A fitted model's guesses for possibly hypothetical materials

Within ML-r2SCAN, Ca9Ac4Y6Ge9O44 (space group P-1) is found to have an optical dielectric constant of 3.75.
Within ML-r2SCAN+rVV10, InAl7Si16O40(O2)4 (space group P1, No. 1) is found to have a predicted energy band gap of 3.81 eV.